Estimated by a model fitted to DFT

## CuSbS₂(001) deposited on GeSe(100)
estimated r2SCAN+rVV10 results
work of separation: 0.4 J/m²

## I4/m Zr5Te4(100) on P213 RhSi(110)
estimated r2SCAN+rVV10 results
work of separation: 1.1 J/m²

## Ta(100) deposited on tetragonal MoO₂(001)
estimated r2SCAN+rVV10 results
work of separation: 3.8 J/m²

## LaMg(110) deposited on MoO₃(100)
estimated r2SCAN+rVV10 results
remark: this method failed a lab check: work of separation
work of separation: 4.7 J/m²

## Fm-3m Ba2MgWO6(111) on C2/c SnNb2O6(100)
estimated r2SCAN+rVV10 results
work of separation: 1.2 J/m²

## TiSe₂(0001) deposited on V₅Si₃(101)
estimated r2SCAN+rVV10 results
work of separation: 1.9 J/m²

## NiO(100) deposited on tetragonal BaTiO₃(100)
estimated r2SCAN+rVV10 results
work of separation: 2.6 J/m²

## Ir(111) deposited on NbGa₃(001)
estimated r2SCAN+rVV10 results
work of separation: 4.6 J/m²

## Mn₂Au(103) deposited on NbAs(101)
estimated r2SCAN+rVV10 results
work of separation: 2.8 J/m²

## TaB₂(10-11) deposited on InAs(110)
estimated r2SCAN+rVV10 results
remark: this method failed a lab check: work of separation
work of separation: 1.3 J/m²

## Pd₇Se₄(010) deposited on Sr₄P₂O(110)
estimated r2SCAN+rVV10 results
remark: this method failed a lab check: work of separation
work of separation: 1.6 J/m²

## TaN(10-10) (P-6m2) deposited on cubic GaN(100)
estimated r2SCAN+rVV10 results
remark: this method failed a lab check: work of separation
work of separation: 1.9 J/m²

## Sr₃SnO(100) deposited on t-ZrO₂(001)
estimated r2SCAN+rVV10 results
remark: this method failed a lab check: work of separation
work of separation: 1.8 J/m²

## Si₃N₄(10−10) (α-silicon nitride type) covered by CuAu(101)
estimated r2SCAN+rVV10 results
remark: this method failed its lab check
work of separation: 1.9 J/m²

## Ag(100) deposited on HfIr₃(100)
estimated r2SCAN+rVV10 results
work of separation: 3.4 J/m²

## Immm Nb3B4(001) on Fm-3m MgO(100)
estimated r2SCAN+rVV10 results
remark: this method failed a lab check: work of separation
work of separation: 0.6 J/m²